Rough figures, taken from calculations and perturbed at random.

The solute-vacancy binding energy (positive = attractive) for diffusion of the Re_Ti-V_Ti complex in hcp titanium (P63/mmc, no. 194), according to approximate DFT-r2SCAN, is about 0.23 eV.
If you need the solute-vacancy binding energy (positive = attractive) for diffusion of the In_Ni-V_Ni complex in Ni (nickel), approximate DFT-r2SCAN gives about 0.43 eV.
Note on diffusion of the W_Ru-V_Ru complex in Ru (ruthenium metal): solute-vacancy binding energy (positive = attractive) with approximate DFT-r2SCAN is about 0.02 eV.
Within the approximate DFT-r2SCAN approximation, the solute-vacancy binding energy (positive = attractive) for vacancy-mediated vanadium diffusion on the Ru sublattice in Ru (ruthenium metal) takes the value about -0.08 eV.
We consider diffusion of the Ag_Ru-V_Ru complex in Ru (ruthenium metal), for which the approximate DFT-r2SCAN solute-vacancy binding energy (positive = attractive) is about 0.38 eV.
At the approximate DFT-r2SCAN level, the solute-vacancy binding energy (positive = attractive) for diffusion of the Re_W-V_W complex in W (tungsten) (remark: The final single points moved r2SCAN's barrier by +0.27 eV, so it depends on the k-points, or on which electronic state a run finds) is 0.2 eV.
Note on diffusion of the Zn_Ag-V_Ag complex in Ag (elemental silver): solute-vacancy binding energy (positive = attractive) with approximate DFT-r2SCAN is 0.03 eV.
System: diffusion of the Zr_Pt-V_Pt complex in Pt (platinum); functional: approximate DFT-r2SCAN; solute-vacancy binding energy (positive = attractive): about -0.11 eV.
According to approximate DFT-r2SCAN, the solute-vacancy binding energy (positive = attractive) for Mo migration by the vacancy mechanism in Ir (Fm-3m, fcc, on Ir's site, paired with a vacancy of Ir) equals about -0.1 eV.
For diffusion of the Zn_Ni-V_Ni complex in Ni (nickel), approximate DFT-r2SCAN gives the solute-vacancy binding energy (positive = attractive) as 0.18 eV.
Approximate DFT-r2SCAN puts the solute-vacancy binding energy (positive = attractive) for vacancy-mediated vanadium diffusion on the Rh sublattice in Rh (rhodium metal) at -0.09 eV.
With exchange and correlation described by approximate DFT-r2SCAN, the solute-vacancy binding energy (positive = attractive) for diffusion of the Pd_Ni-V_Ni complex in Ni (nickel) is 0.1 eV.
Question: For diffusion of the Si_Cu-V_Cu complex in Cu (copper), what is the solute-vacancy binding energy (positive = attractive) in approximate DFT-r2SCAN? Answer: about 0.14 eV.
Evaluating the solute-vacancy binding energy (positive = attractive) for diffusion of the Co_Rh-V_Rh complex in Rh (rhodium metal) with approximate DFT-r2SCAN gives -0.01 eV.
According to approximate DFT-r2SCAN, the solute-vacancy binding energy (positive = attractive) for diffusion of the Ti_Mo-V_Mo complex in Mo (molybdenum) equals about -0.1 eV.
According to approximate DFT-r2SCAN, the solute-vacancy binding energy (positive = attractive) for diffusion of the Sn_Ru-V_Ru complex in Ru (ruthenium metal) equals about 0.63 eV.
Our approximate DFT-r2SCAN estimate of the solute-vacancy binding energy (positive = attractive) for diffusion of the Mn_Ti-V_Ti complex in hcp titanium (P63/mmc, no. 194) is about 0.1 eV.
